ML-r²SCAN shifted to the HSE06 gap gives trigonal BGaV2O8 in P-3m1 an Abbe number (νd) of 23.9.
ML-r2SCAN predicts that trigonal YGaSn in P3m1 has an energy of formation including the spin-orbit interaction of -0.65 eV per atom.
ML-r2SCAN gives tetragonal Sr2Pd4Ga3Ge in P-4m2 an elastic stiffness constant C66 of 10.9 GPa.
ML-r2SCAN gives rhombohedral Mg2ZnCu2Si2Os in R3m a lowest bulk plasmon energy of 17.4 eV.
ML-r²SCAN+U gives orthorhombic CuMgTiNbO6 in I222 a total magnetic moment per atom of 0.000 μ_B/atom.
ML-r²SCAN+rVV10 shifted to the HSE06 gap gives NpO2(SiO3) in Imm2 a Δn(λ → ∞) of 0.130.
ML-r2SCAN gives CaInGa3 in Cmcm an ε2 at 0.75 eV excluding the intraband (Drude) term of 30.4.
ML-r²SCAN+U predicts that trigonal Ba3CoSb2O9 in P-3m1 has a volume per atom of 13.8 Å³/atom.
ML-r2SCAN predicts that triclinic LiZn3InS5 in P1 has a Debye temperature TD of 324 K.
ML-r²SCAN+rVV10 shifted to the HSE06 gap predicts that trigonal FeIn2S4 in P-3m1 has a refractive index at 589 nm of 2.64.
ML-r2SCAN predicts that Sc2(CN2)NCl in Cmmm has a volume per atom of 13.6 Å³/atom.
ML-r2SCAN gives rhombohedral BaThCu3S4Br2 in R3m a highest thickness-shear piezoelectric coupling K² of 1.9 %.
ML-r²SCAN+rVV10 gives monoclinic Ba4RhNBr2 in P2/m a Debye temperature TD of 181 K.
ML-r²SCAN+rVV10 gives a film of L10 MnPt(001) on rhombohedral GaF3(01-12), fit 2 a minimum distance across the interface d_min of 1.96 Å.
ML-r2SCAN predicts that tetragonal Ba2MgAu3Ga4 in P-4m2 has a solar absorptance αs (opaque) of 36.8 %.
ML-r2SCAN gives tetragonal La42Mg3In15GaFe7 in P4mm a B/G of 1.83.
ML-r2SCAN gives orthorhombic Mg5CaN4 in Pmmn a conduction-band Fröhlich electron–phonon coupling constant of 0.95.
ML-r2SCAN predicts that orthorhombic Cu2HgSiSe2S2 in Fmm2 has a r2SCAN band gap before spin-orbit correction of 0.52 eV.
ML-r2SCAN predicts that orthorhombic SrRhGe3 in Cmmm has a CIELAB lightness L* of 73.2.
ML-r²SCAN+rVV10 gives triclinic C5H12CuIN2S in P-1 a CB1–CB2 separation within the CBM spin channel of 0.07 eV.
ML-r²SCAN+rVV10 predicts that tetragonal CoS in P4/nmm has a maximum local magnetic moment of 0.76 μB.
ML-r2SCAN predicts that Mg4Zn11CdO16 in P-3m1 (at 300 K) has a coherence contribution to lattice thermal conductivity in percent of 10.3.
ML-r²SCAN+rVV10 gives Sc2VTe5 in P-1 an ε2 at 0.75 eV excluding the intraband (Drude) term of 12.2.
ML-r2SCAN gives CuCr4GeSe8 in Pmmm a Poisson's coefficient ν of 0.311.
ML-r2SCAN gives orthorhombic La2Zn4SiAg2Ge in Imm2 a volume per atom of 19.9 Å³/atom.
ML-r2SCAN gives the (010) surface of YF3 in Pmmn a predicted band gap energy at the crystal face of 7.32 eV.
ML-r²SCAN+rVV10 gives LuAl4Sb5 in R3m (at 300 K) an anharmonic phonon linewidth as a percentage of phonon frequency (weighted by heat capacity) of 0.46.
ML-r2SCAN predicts that Al5Rh6Te in Cmmm has an ε2 at 2 eV excluding the intraband (Drude) term of 16.4.
ML-r2SCAN predicts that La2NiZn2 in C2/m has an ε2 at 1.5 eV excluding the intraband (Drude) term of 24.8.
ML-r2SCAN gives BaGa2Sb2O7 in R32 an energy distance from the lowest conduction band to the next of 1.16 eV.
ML-r²SCAN+rVV10 predicts that trigonal MgZn2CdTe2Se2 in P31c (for T = 300 K) has a CV per unit volume of 1.40 MJ/(m³ K).
ML-r2SCAN predicts that AlSiMoPd4Au in R3 has a solar absorptance αs (opaque) of 41.9 %.